Estimated by a model fitted to DFT

According to estimated HSE06 hybrid DFT, Hf hopping between interstitial positions in titanium dioxide (P42/mnm, #136) (rutile, +2 charge state) has a migration barrier of 1.92 eV.